| crystal | space group | theory | shear modulus of elasticity [GPa] |
|---|---|---|---|
| Mo6K2Se3O3 | P-3 | ML-DFT (PBEsol) | 23.7 |